Neural-network predictions.

Within ML-DFT-r2SCAN, ErH2 deposited on BeTe (110) is found to have an energy per unit interface area of 0.0 J m-2.